{"formula": "Ti₁₀MnVBi₂Se", "sg": "Pnma, No. 62", "xc": "ML-r²SCAN", "elastic constant (C44) [GPa]": 59.8}
{"formula": "CaRhIrB2", "sg": "I-4m2", "xc": "ML-r²SCAN", "elastic constant (C44) [GPa]": 45.2}